Surrogate-model predictions

Task: estimate the ML-predicted r2SCAN+rVV10 result for Ta2Ni(110) (I4/mcm) deposited on Ni3N(10-11) (P6_322).
Answer: ideal work of separation (W_sep) 5.52 J m-2

Task: estimate the ML-predicted r2SCAN+rVV10 result for Pm-3m PrHg(110) on Fm-3m InTe(111).
Answer: ideal work of separation (W_sep) 1.56 J m-2

Q: What does ML-predicted r2SCAN+rVV10 give for ZrC(100) (Fm-3m) deposited on Ta4N5(001) (I4/m)?
A: The ideal work of separation (W_sep) is 2.53 J m-2.

Q: What does ML-predicted r2SCAN+rVV10 give for RuAl(111) (Pm-3m) deposited on Zr(0001) (P6_3/mmc)?
A: The ideal work of separation (W_sep) is 5.4 J m-2.

Q: What does ML-predicted r2SCAN+rVV10 give for C2/m Ni3Sn4(100) on P63mc GaN(0001)A (remark: this method failed a lab check: work of separation)?
A: The ideal work of separation (W_sep) is 2.08 J m-2.

Task: estimate the ML-predicted r2SCAN+rVV10 result for Mo2N(001) (I4_1/amd) deposited on SiGe(110) (F-43m) (remark: this method failed a lab check: work of separation).
Answer: ideal work of separation (W_sep) 2.47 J m-2

Q: What does ML-predicted r2SCAN+rVV10 give for AlTi4N3(0001) (P6_3/mmc) deposited on Ba2TiSi2O8(110) (P4bm) (remark: this method failed a lab check: work of separation)?
A: The ideal work of separation (W_sep) is 2.24 J m-2.

Task: estimate the ML-predicted r2SCAN+rVV10 result for C(111) (Fd-3m) deposited on RbPrSe2(0001) (R-3m).
Answer: ideal work of separation (W_sep) 0.6 J m-2